Machine-learning estimates, not calculations

{"formula": "wurtzite beryllium oxide", "case": "C–F complex (C_O–F_O)", "xc": "estimated HSE", "binding energy of the complex (> 0 is attractive) for neutral defects [eV]": 5.21}
{"formula": "β-silicon nitride", "sg": "No. 176", "case": "Zr–C complex (Zr_Si–Cᵢ)", "xc": "surrogate HSE", "remark": "shallow levels aren't counted", "(0/1-) charge transition level above the VBM [eV]": 3.25}
{"formula": "anatase titanium dioxide", "sg": "No. 141", "case": "C–H complex (C_O–Hᵢ)", "xc": "ML-HSE", "remark": "shallow levels aren't counted", "(3+/1+) charge transition level above the VBM [eV]": 3.01}
{"formula": "zinc-blende gallium arsenide", "case": "Cu–Ni complex (Cu_Ga–Ni_Ga)", "xc": "estimated HSE", "binding energy of the complex (> 0 is attractive) for (Cu_Ga–Ni_Ga)¹⁻ from Cu_Ga⁰ + Ni_Ga¹⁻ [eV]": 0.15}